We used a machine-learned model to estimate what the named method would give for every value below; these are not calculations or measurements. Some random noise has been added.

The total vacancy-dopant binding energy for the dopant-decorated vacancy GaP2V in diamond-cubic Ge (Fd-3m) (remark: all defects neutral), according to ML-HSE06, is 3.4 eV.
The predicted complex binding energy (positive means attraction) for neutral defects for a defect pair of a Li dopant on a Ge site and the F interstitial (Li_Ge–Fᵢ) in zinc-blende Si₀.₅Ge₀.₅ (No. 216, alloy with ordered site occupancy), using ML-HSE06, is about 2.6 eV.
Question: For the complex formed by interstitial Mn and interstitial Na in germanium (Ge), what is the complex binding energy for neutral pair from neutral constituents (energy cost of separating the pair) in ML-HSE06? Answer: about 0.8 eV.
We consider the H-P pair (H_Ge–P_Si) in zinc-blende SiGe (F-43m, ordered alloy phase), for which the ML-HSE06 complex binding energy for neutral defects (positive if bound) is 1.8 eV.
Checked the ML-HSE06 binding energy E_b for neutral defects (isolated defects minus complex) for a complex of a substitutional Se atom and a substitutional Au atom in diamond cubic Si and got about 1.5 eV.
As for the Na-Ga pair (Na_i–Ga_Si) in Si, the association energy (isolated defects minus complex) for neutral defects with ML-HSE06 comes out at about 1.8 eV.
In the case of the vacancy-centred BV cluster in diamond cubic silicon (Fd-3m) after capturing interstitial S, the interstitial detachment energy (cost of moving the added interstitial far from the cluster, all species neutral) from ML-HSE06 is about 5.5 eV.
ML-HSE06 E<sub>b</sub> (positive = bound) for neutral defects for Sb on Ge's site next to interstitial Co in diamond-cubic Ge (Fd-3m): 0.83 eV.
What does ML-HSE06 give for the interstitial-to-cluster binding energy of an interstitial Ni atom trapped by the vacancy-dopant cluster Be4V in α-Ge (remark: all defects neutral)? about 1.1 eV.
Modelling Ag on Ge's site next to interstitial Ta in zinc-blende SiGe (F-43m, an ordered alloy) with ML-HSE06, one finds that the binding energy (positive if they attract) (between neutral defects) is about 2.2 eV.
Question: For a pair made of an In-on-Si substitution and an As-on-Si substitution in zinc-blende Si0.5Ge0.5 (No. 216, an ordered alloy), what is the complex binding energy for neutral defects (positive means attraction) in ML-HSE06? Answer: 1.48 eV.
What does ML-HSE06 give for the pair binding energy (positive = bound) for neutral defects of a substitutional selenium impurity next to oxygen at an interstitial site in elemental silicon-I? about 1.0 eV.
Result for an interstitial Hf atom next to a B substitutional on Ge in zinc-blende Si0.5Ge0.5 (an ordered alloy), ML-HSE06 level, binding energy (positive = bound) for neutral pair from neutral constituents: 1.68 eV.
For a system consisting of the vanadium interstitial trapped by a vacancy with four C on neighbouring lattice sites in diamond cubic Si (Fd-3m), the ML-HSE06 incremental binding energy (separate cluster and interstitial minus the combined complex, all neutral) is about 2.75 eV.
Method: ML-HSE06; property: interstitial-to-cluster binding energy; structure: C at an interstitial site held at a vacant site bordered by two B in substitutional positions in α-germanium (remark: all defects neutral); value: 4.4 eV.
Method: ML-HSE06; property: sequential binding energy (energy with which the preformed neutral cluster holds one further neutral interstitial); structure: one Pt atom in an interstitial position added to a vacancy decorated with one B on adjacent substitutional sites in elemental silicon; value: 5.2 eV.
With the ML-HSE06 functional, the incremental interstitial binding energy for the defect in elemental silicon made by adding Li at an interstitial site to a cluster of one Ge substituted next to a vacancy (remark: all defects neutral) works out to 1.63 eV.
Q: What is the ML-HSE06 total cluster binding energy for a cluster of one Al and one Zn substituted next to a vacancy in diamond cubic Si (Fd-3m) (remark: all defects neutral)? A: about 3.2 eV.
